Surrogate-model predictions

When an Y dopant on a Ga site neighboring a native N interstitial (Y_Ga–N_i) in GaN is calculated with surrogate HSE06, the binding energy (positive if they attract) (Y_Ga(0) + N_i(-1) → Y_Ga–N_i(-1)) is 0.52 eV.
We ran ML-predicted HSE06 on a Be dopant on a Si site neighboring a Li dopant on a Si site (BeSi–LiSi) in low quartz (SiO2) and found that its binding energy (positive if they attract) (Be_Si(-2) + Li_Si(-3) → Be_Si–Li_Si(-5)) is -3.22 eV.
When Ta on Hf's site next to interstitial Na in HfO2 [Pca21] is calculated with ML-estimated HSE06, the binding energy (positive if they attract) (between neutral defects) is 1.03 eV.
We ran estimated HSE06 on a Ca dopant on an Al site neighboring a Hf dopant on an Al site (CaAl–HfAl) in alpha-Al2O3 and found that its binding energy (positive if they attract) (Fermi level at mid-gap) is 0.72 eV.
We ran ML-estimated HSE06 on a Ba dopant on a Zr site neighboring a Mg dopant on a Zr site (BaZr–MgZr) in monoclinic ZrO2 and found that its binding energy (positive if they attract) (Ba_Zr(0) + Mg_Zr(0) → Ba_Zr–Mg_Zr(0)) is 1.62 eV.
We ran surrogate HSE06 on the Hf–vacancy pair moving on the Si sublattice in 4H-SiC (2- charge state) and found that its migration barrier is 3.56 eV.
When Cr at an interstitial site neighboring F at an interstitial site (Cr_i–F_i) in Si is calculated with ML-estimated HSE06, the binding energy (positive if they attract) (Fermi level at the conduction band's bottom) is 1.05 eV.
When an Al dopant on a Zn site neighboring a Te dopant on an O site (AlZn–TeO) in ZnO is calculated with ML-predicted HSE06, the binding energy (positive if they attract) (Al_Zn(+1) + Te_O(0) → Al_Zn–Te_O(+1)) is -0.04 eV.